Estimates, from a fitted model

# ML-estimated bulk modulus [GPa]; ML-estimated volume per atom [Å³ per atom]
Rb3In(OH)6 is 29.3 13.05
CaBe₂As₁.₈P₀.₂ is 71 17.62
TaCrS₄ is 47.6 18.54
Ni₂GeSe₄ is 75 18.92
H₄Sc₂P₃O₁₂ is 48.9 11.51
V2Cu is 172 13.17
bromine(V) oxide is 17.1 15.94
Ni₂CeSe₂ is 88 18.45